Surrogate-model predictions

baddeleyite-type HfO2, native hafnium interstitial adjacent to titanium at the hafnium position | ML-hybrid DFT (HSE06) | E_b (Ti_Hf× + Hf_i•••• → (Ti_Hf-Hf_i)••••, positive = bound): 0.81 eV
diamond cubic Si (Fd-3m), substitutional rhenium adjacent to substitutional gold | estimated hybrid DFT (HSE06) | E_b (Au_Si′ + Re_Si× → (Au_Si-Re_Si)′, positive = bound): 1.85 eV
4H-SiC, nitrogen at the silicon position adjacent to gallium at the carbon position | ML-hybrid DFT (HSE06) | E_b (Fermi energy at mid-gap, positive = bound): 2.52 eV
wurtzite GaN, lithium interstitial adjacent to fluorine at the nitrogen position | estimated hybrid DFT (HSE06) | E_b (F_N× + Li_i• → (F_N-Li_i)•, positive = bound): 0.44 eV
corundum (Al2O3), antimony at the aluminum position adjacent to fluorine at the oxygen position | ML-predicted hybrid DFT (HSE06) | E_b (F_O• + Sb_Al′′ → (F_O-Sb_Al)′, positive = bound): 1.97 eV
zinc-blende Si0.5Ge0.5 (F-43m), potassium interstitial adjacent to boron at the germanium position, modeled as an ordered alloy | estimated hybrid DFT (HSE06) | E_b (Fermi energy at the valence band edge, positive = bound): 0.32 eV